Surrogate-model predictions

Task: estimate the ML-r2SCAN+rVV10 result for I4/mmm NbGa3(001) on Im-3m Li(110).
Answer: work of separation 2.04 J/m²

Task: estimate the ML-r2SCAN+rVV10 result for a Fe (100)/ZrW2 (110) junction.
Answer: work of separation 4.65 J/m²

Task: estimate the ML-r2SCAN+rVV10 result for an In (101)/RbLaS2 (0001) junction (remark: this method failed a lab check: work of separation).
Answer: work of separation 0.21 J/m²

Q: What does ML-r2SCAN+rVV10 give for a ZrB2 (0001)/YSF (0001) junction (remark: this method failed a lab check: work of separation)?
A: The work of separation is 1.43 J/m².